Machine-learning estimates, not calculations

{"compound": "rutile TiO2", "system": "substitutional boron on the titanium sublattice next to molybdenum on the titanium site", "method": "ML-estimated HSE06", "remark": "shallow levels aren't counted", "energy of the +3/+2 transition above the valence band top [eV]": 0.32}